Task: estimate the ML-r²SCAN with HSE06's shift result for amorphous Ti56Ir44 oxynitride with 63% N (remark: a learned potential made the glass; this method failed a lab check).
Answer: refractive index (633 nm) 2.73

Task: estimate the ML-DFT-r2SCAN result for tetragonal Pd$_2$MgP$_2$ in P4/mmm.
Answer: spectral width of the hyperbolic regime 0.000 eV

Task: estimate the ML-DFT-r2SCAN result for hexagonal Al$_3$CoHf$_3$Si$_2$ in P$\bar{6}$2m.
Answer: transport spin polarisation -2 %

Task: estimate the ML-DFT-r2SCAN result for orthorhombic Pt$_3$Zr$_2$B$_5$ in Imm2.
Answer: volume per atom 11.7 Å^3/atom

Task: estimate the ML-DFT-r2SCAN result for rhombohedral Mn$_{12}$TbP$_6$ in R$\bar{3}$m.
Answer: figure of merit ρλ along the optimal transport axis 27.9 ×10⁻¹⁶ Ω m²

Task: estimate the ML-DFT-r2SCAN result for Bi2MgTe4 in R-3m (at 300 K).
Answer: median free path ℓ of the phonons that carry heat 19.5 nm

Task: estimate the ML-DFT-r2SCAN result for tetragonal PdMnLa$_2$ in P4/mmm.
Answer: Curie-Weiss temperature θ$_{CW}$ 532 K

Task: estimate the ML-r²SCAN+rVV10 result for the interface between Ag(001) and MgGa$_2$O$_4$(001) (remark: this method failed a lab check).
Answer: Young contact angle θ$_Y$ 115 deg

Task: estimate the ML-DFT-r2SCAN result for tetragonal Mg$_{12}$Ba in I4/mmm.
Answer: electronic DOS at the Fermi energy 0.403 per eV per atom

Task: estimate the ML-r²SCAN shifted to the HSE06 gap result for tetragonal SnInAuTe$_4$ in I$\bar{4}$.
Answer: direct absorption onset at α = 1 μm⁻¹ 1.00 eV

Q: What does ML-DFT-r2SCAN give for Zr2AgGe in Pmc21?
A: The interband ε$_2$ at 0.5 eV is 55.

Q: What does ML-DFT-r2SCAN give for a (100)-oriented surface of orthorhombic gadolinium orthogallate in Pnma (from the bulk band edges)?
A: The CBM depth below vacuum is 2.33 eV.

Task: estimate the ML-DFT-r2SCAN result for orthorhombic NiZnMn$_8$Zr$_{10}$ in Pmn2$_1$.
Answer: bulk-to-shear modulus ratio 1.83

Q: What does ML-DFT-r2SCAN give for rhombohedral Hf$_2$Te$_3$ in R$\bar{3}$?
A: The C$_{abs}$/V of a small sphere in water (700–1350 nm) is 8.45 μm²/μm³.

Q: What does ML-DFT-r2SCAN give for tetragonal BeNa$_2$SiSe$_4$ in I$\bar{4}$?
A: The average longitudinal optical (LO) phonon energy is 29.4 meV.

Q: What does ML-r²SCAN shifted to the HSE06 gap give for hexagonal Pa$_2$VF$_9$ in P6/mmm?
A: The ordinary-ray index of refraction at a wavelength of 589 nm is 1.68.

Q: What does ML-DFT-r2SCAN give for orthorhombic SnY$_2$H$_3$ in Cmcm?
A: The volume per atom is 15.4 Å^3/atom.

Q: What does ML-r²SCAN with HSE06 band edges give for substitutional Br on the Se site in orthorhombic Pt$_2$KSe$_3$ in Pnnm (defect formation energy minimized over growth conditions) (remark: further charges may be stable)?
A: The defect formation energy of the +1 charge state for E$_F$ at the valence band edge is 0.91 eV.

Q: What does ML-DFT-r2SCAN give for orthorhombic ReZnO$_4$At in Pmn2$_1$?
A: The electron effective mass along the c axis is 2.77 m0.

Task: estimate the ML-DFT-r2SCAN result for hexagonal SnTiZrC in P6$_3$/mmc.
Answer: zero-point energy correction 51.6 meV per atom

Q: What does ML-DFT-r2SCAN give for tetragonal V$_2$Fe$_2$Sm in I4/mmm (remark: 4f moments left out)?
A: The magnetic energy difference ΔE = E$_{other}$ − E$_{FM}$ (lowest-energy other order) is -139 meV per magnetic atom.

Task: estimate the ML-DFT-r2SCAN result for monoclinic caesium lithium sulphate.
Answer: frequency ω of the strongest infrared-active mode 1151 cm⁻¹

Q: What does ML-r²SCAN+U give for triclinic Pb$_3$Fe$_6$Ba$_4$O$_{18}$ in P1?
A: The m$_{dh}$* is 4.2 m0.

Task: estimate the ML-r²SCAN+SOC result for Sn5O(AsO4)6 in R-3.
Answer: spin-splitting parameter α of the conduction band 0.0000 eV Å

Task: estimate the ML-DFT-r2SCAN result for tetragonal PtIrCo$_6$ in P4/mmm.
Answer: interband ε$_2$ at 0.75 eV 45.5

Q: What does ML-DFT-r2SCAN give for cubic BiIn$_{32}$P$_{31}$ in P$\bar{4}$3m?
A: The stabilisation energy of the electron polaron is 6 meV.

Task: estimate the ML-DFT-r2SCAN result for tetragonal PtCaF$_4$ in I4/mcm.
Answer: m$_h$* (∥ c) 6.8 m0

Q: What does ML-DFT-r2SCAN give for orthorhombic Ge$_3$In$_2$Ag in Immm?
A: The lowest plasmon excitation energy is 13.2 eV.

Task: estimate the ML-r²SCAN+rVV10 result for triclinic Re$_2$In$_3$Cs$_5$Te$_4$Cl$_{18}$ in P$\bar{1}$.
Answer: CB1–CB2 separation 0.09 eV

Q: What does ML-r²SCAN+rVV10 give for monoclinic CuTe$_2$Se$_2$ in C2/c?
A: The CIELAB lightness L* is 75.0.

Task: estimate the ML-r²SCAN+rVV10 result for the interface between AgMg(110) and Ta$_2$C(01$\bar{1}$1).
Answer: interfacial spacing d 2.28 Å

Task: estimate the ML-DFT-r2SCAN result for monoclinic Nd$_3$Sb$_{16}$Te$_{21}$Pb$_3$Au$_3$ in Cm.
Answer: DOS-weighted average phonon frequency ω$_{av}$ 85 cm⁻¹